Surrogate-model predictions for possibly hypothetical materials (not simulated directly).

According to ML-r2SCAN+rVV10 with HSE06 band edges, the CaO(100) [Fm-3m]/GeO2(100) [P4_2/mnm] heterojunction, lattice match 3 has a VBM of the film relative to the substrate of 3.27 eV.
At the ML-r2SCAN+rVV10 with HSE06 band edges level, the LiZnP(110) [F-43m]/BaAgP(0001) [P6_3/mmc] heterojunction shows a VBM of the film relative to the substrate of -1.24 eV.
At the ML-r2SCAN+rVV10 with HSE06 band edges level, the BaSiO3(001) [P2_12_12_1]/InSb(110) [F-43m] heterojunction shows a VBM of the film relative to the substrate of -3.16 eV.
At the ML-r2SCAN+rVV10 with HSE06 band edges level, Pm-3m BaZrO3(100) on R-3m NaInSe2(10-14) shows a VBM of the film relative to the substrate of -1.59 eV.
According to ML-r2SCAN+rVV10 with HSE06 band edges, the Cs2PtCl6(110) [Fm-3m]/InGaO3(0001) [P6_3/mmc] heterojunction, lattice match 2 has a VBM of the film relative to the substrate of -0.19 eV.
At the ML-r2SCAN+rVV10 with HSE06 band edges level, the NaCl(100) [Fm-3m]/BaNb2O6(010) [C222_1] heterojunction shows a VBM of the film relative to the substrate of -0.04 eV.
At the ML-r2SCAN+rVV10 with HSE06 band edges level, the V2O5(001) [P2_1/m]/Ca3Ti2O7(100) [Cmc2_1] heterojunction shows a VBM of the film relative to the substrate of -1.89 eV.
At the ML-r2SCAN+rVV10 with HSE06 band edges level, the SrSb2O6(11-20) [P-31m]/GeO2(100) [P4_2/mnm] heterojunction shows a VBM of the film relative to the substrate of -0.67 eV.
According to ML-r2SCAN+rVV10 with HSE06 band edges, the SrZn2P2(0001) [P-3m1]/SiGe(110) [F-43m] heterojunction, lattice match 2 has a VBM of the film relative to the substrate of -0.35 eV.
At the ML-r2SCAN+rVV10 with HSE06 band edges level, the KF(100) [Fm-3m]/SrN2O6(111) [Pa-3] heterojunction shows a VBM of the film relative to the substrate of 1.21 eV.
According to ML-r2SCAN+rVV10 with HSE06 band edges, the BaSnO3(100) [Pm-3m]/Ca4Sb2O(001) [I4/mmm] heterojunction has a VBM of the film relative to the substrate of -3.34 eV.
According to ML-r2SCAN+rVV10 with HSE06 band edges, the RbAu(110) [Pm-3m]/BaS(100) [Fm-3m] heterojunction, lattice match 2 has a VBM of the film relative to the substrate of 1.72 eV.